# Surrogate-model predictions for possibly hypothetical materials (not first-principles results)

Calculations on Au (100) [Fm-3m] deposited on ZnF2 (100) [P42/mnm] with ML-r²SCAN+rVV10 with HSE06 band edges (remark: this method failed a lab check) yield a Φ_Bn of 1.2 eV. With ML-r²SCAN+rVV10, we obtain for Cs2Pt3S10TeV2 [P21, no. 4] a formation energy per atom of -0.8 eV per atom. Calculations on Ag (001) in contact with TiO2-terminated cubic perovskite-structured SrTiO3 (001) with ML-r²SCAN+rVV10 with HSE06 band edges yield a Φ_Bn of 0.2 eV. Calculations on amorphous Si70Se30 with an ML model of a learned potential yield a mass density (ρ) of 3.4 g/cm3.